A fitted model's guesses for real and hypothetical materials

| Crystal | Space group | System | Method | Formation energy [eV] |
|---|---|---|---|---|
| C16H12Ge2N8 | P-1 | neutral N vacancy, N-rich | ML-r2SCAN+rVV10 | 1.8 |
| orthorhombic Ac$_7$LaGd$_8$O$_{16}$ | Pca2$_1$, No. 29 | neutral O-site vacancy, O-rich chemical potentials | ML-r2SCAN meta-GGA | 6.5 |
| rhombohedral K$_3$Sc$_3$HfS$_8$ | R$\bar{3}$m, No. 166 | neutral S-site vacancy, S-rich chemical potentials | ML-r2SCAN meta-GGA | 4.6 |
| Dy4Al4O11 | Pm | neutral O vacancy, O-rich | ML-r2SCAN meta-GGA | 6.6 |
| tetragonal GeNb$_4$Se$_8$ | I$\bar{4}$m2, No. 119 | neutral Ge-site vacancy, Ge-rich chemical potentials | ML-r2SCAN meta-GGA | 0.5 |
| hexagonal CoAu$_2$Te$_5$ | P$\bar{6}$m2, No. 187 | neutral Te-site vacancy, Te-rich chemical potentials | ML-r2SCAN meta-GGA | 0.8 |
| orthorhombic ScY$_2$ | Immm, No. 71 | neutral Y-site vacancy, Y-rich chemical potentials | ML-r2SCAN meta-GGA | 1.9 |
| cubic Ca$_2$ZnAu | Fm$\bar{3}$m, No. 225 | neutral Au-site vacancy, Au-rich chemical potentials | ML-r2SCAN meta-GGA | 1.7 |
| hexagonal La$_3$AgSiSe$_7$ | P6$_3$, No. 173 | neutral La-site vacancy, La-rich chemical potentials | ML-r2SCAN meta-GGA | 8.5 |
| rhombohedral VSn$_2$ | R3m, No. 160 | neutral Sn-site vacancy, Sn-rich chemical potentials | ML-r2SCAN+rVV10 | 1.4 |
| tetragonal SrY$_4$Pd$_5$ | P4/mmm, No. 123 | neutral Pd-site vacancy, Pd-rich chemical potentials | ML-r2SCAN meta-GGA | 1.7 |
| hexagonal Hf$_6$FeAl$_2$ | P$\bar{6}$2m, No. 189 | neutral Fe-site vacancy, Fe-rich chemical potentials | ML-r2SCAN meta-GGA | 1.4 |
| monoclinic Sr$_2$PuTiO$_6$ | P2$_1$/m, No. 11 | neutral O-site vacancy, O-rich chemical potentials | ML-r2SCAN meta-GGA | 4.8 |
| hexagonal Ti$_4$MnN$_2$ | P6$_3$/mmc, No. 194 | neutral N-site vacancy, N-rich chemical potentials | ML-r2SCAN meta-GGA | 4.5 |
| hexagonal Sr$_3$AlN$_3$ | P6$_3$/m, No. 176 | neutral N-site vacancy, N-rich chemical potentials | ML-r2SCAN meta-GGA | 1.9 |
| MnAlGeO5 | Pnnm | neutral Mn vacancy, Mn-rich | ML-r2SCAN meta-GGA | 7.8 |
| Rb2SrSnO4 | I-4 | neutral Rb vacancy, Rb-rich | ML-r2SCAN meta-GGA | 4.2 |
| orthorhombic Ta$_7$B$_4$C$_4$ | Immm, No. 71 | neutral B-site vacancy, B-rich chemical potentials | ML-r2SCAN meta-GGA | 1.4 |
| orthorhombic Cu$_2$GaS$_3$ | Fdd2, No. 43 | neutral Cu-site vacancy, Cu-rich chemical potentials | ML-r2SCAN meta-GGA | 1.5 |
| rhombohedral Pb$_3$(AsO$_4$)F$_3$ | R3, No. 146 | neutral F-site vacancy, F-rich chemical potentials | ML-r2SCAN meta-GGA | 4.2 |
| triclinic K$_4$SnGeSe$_6$ | P1, No. 1 | neutral Se-site vacancy, Se-rich chemical potentials | ML-r2SCAN+rVV10 | 1.2 |
| orthorhombic Ni$_3$Te | Cmcm, No. 63 | neutral Te-site vacancy, Te-rich chemical potentials | ML-r2SCAN meta-GGA | 2.4 |
| Th2In2As3 | C2/m | neutral As vacancy, As-rich | ML-r2SCAN meta-GGA | 2.8 |
| AgRaP3O9 | P-1 | neutral O vacancy, O-rich | ML-r2SCAN meta-GGA | 3.8 |